Machine-learning estimates, not calculations

| Crystal | Symmetry | Case | Functional | Remark | Result |
|---|---|---|---|---|---|
| alpha-Al$_2$O$_3$ | R$\bar{3}$c, No. 167 | C-Ni pair (C$_{\mathrm{Al}}$–Ni$_{\mathrm{i}}$) | ML-HSE06 | - | complex binding energy for C$_{\mathrm{Al}}^{•}$ + Ni$_{\mathrm{i}}^{••}$ -> (C$_{\mathrm{Al}}$-Ni$_{\mathrm{i}}$)$^{•••}$ (positive if bound) 0.76 eV |
| cubic BAs | F$\bar{4}$3m, No. 216 | H-O pair (H$_{\mathrm{i}}$–O$_{\mathrm{i}}$) | estimated HSE06 | - | complex binding energy for neutral defects (positive if bound) 0.56 eV |
| SiC | P63mc | Sn migration by the interstitial mechanism, 4H, charge -2 | ML-predicted HSE06 | - | migration barrier 2.26 eV |
| ZnSe | - | interstitial Au diffusion, charge state +1 | ML-HSE06 | - | migration barrier 0.46 eV |
| Si | - | As-Cl pair (AsSi–ClSi) | ML-HSE06 | - | complex binding energy for neutral defects (positive if bound) 1.52 eV |
| HfO2 | Pca21 | Ni migration by the vacancy mechanism, polar orthorhombic, on Hf's site, paired with a vacancy of Hf, charge +2 | ML-predicted r2SCAN | - | migration barrier 3.01 eV |
| GaAs | - | interstitial Hf diffusion, charge state +2 | ML-estimated r2SCAN | - | migration barrier 1.68 eV |
| BN | #216 | defect pair of the B vacancy and a substitutional Zn impurity at the B site | ML-predicted HSE06 | shallow levels aren't counted | ε(−/2−) − E$_v$ 2.88 eV |
| GaN | - | Al-Se pair (AlGa–SeN) | estimated HSE06 | - | complex binding energy for neutral defects (positive if bound) -0.09 eV |
| m-ZrO$_2$ | - | N-Re pair (NO–ReZr) | ML-predicted HSE06 | shallow levels aren't counted | ε(0/−) − E$_v$ 4.12 eV |
| AlN | - | Re-vacancy pair (ReAl–VN) | ML-predicted HSE06 | shallow levels aren't counted | E$_c$ − ε(3+/2+) 4.45 eV |
| fluorite-type CaF$_2$ | - | interstitial vanadium diffusion, charge state 0 | estimated r2SCAN | - | migration barrier 1.38 eV |